ML-r²SCAN predicts that a neutral Y vacancy in Sr4Te3Y17 (P-43m) (Y-rich) has a formation energy of 0.83 eV. ML-r²SCAN gives crystalline W3Au on amorphous SiO2 (remark: a learned potential made the glass) a unrelaxed work of separation of 1.38 J/m². ML-HSE06 gives hexagonal Nd3CuSnS7 (neodymium copper tin sulfide) (P63, #173) an electronic permittivity of 6.58. ML-r2SCAN+rVV10 gives a (101) slab of monoclinic AgZnGaTe3 (silver zinc gallium telluride) (Cm, #8) an ionization potential of 5.31 eV. ML-HSE06 predicts that Gd3Lu13O24 (C2) has an electronic permittivity of 3.65. ML-r²SCAN gives orthorhombic Ti2Al16VGaRh2 (Pmn21, #31) a plasma frequency of 2.47 eV. ML-r2SCAN+rVV10 with HSE06 band edges gives the Ibam Ba2ZnAs2 (010)/R-3m RbHoSe2 (0001) heterojunction (remark: 4f levels left out) a valence offset (film less substrate) of 0.04 eV. ML-r²SCAN gives tetragonal BaAl2S4 (barium aluminum sulfide) (P4/nbm, #125) a formation energy of -1.74 eV per atom. ML-r²SCAN gives Mg7NiIn8F40 (P-1) a formation energy of -3.17 eV per atom. ML-r2SCAN+U and HSE06 predicts that orthorhombic AgAcF4 (silver actinium fluoride) (Cmmm, #65) has a static dielectric constant of 9.0. ML-r2SCAN+rVV10 with HSE06 band edges predicts that the Re (0001)/ThO2 (111) interface has an electron barrier of 2.26 eV. ML-r2SCAN+rVV10 with HSE06 band edges predicts that the R-3m RbLaO2 (0001)/Fm-3m CeO2 (110) heterojunction has a valence offset (film less substrate) of 1.89 eV. ML-r²SCAN gives the Mg3Os/a-HfSiO4 interface (remark: a learned potential made the glass; this method failed a lab check) an effective work function of 3.68 eV. ML-r²SCAN predicts that tetragonal NbC4Al5 (P4/mmm, #123) has a bulk modulus of 193 GPa. ML-r2SCAN+rVV10 with HSE06 band edges gives the W (110)/Ti-terminated PbTiO3 (100) interface an electron barrier of 0.41 eV. ML-r²SCAN predicts that trigonal intermetallic Ti4Cu8In3Zn (P3, #143) has a bulk modulus of 131 GPa.